Predictions of a model fitted to DFT (not simulated directly).

With ML-r2SCAN, we obtain for Sn3SrK4As2H2F24 [P1] a mean electron effective mass of 3.8 electron masses.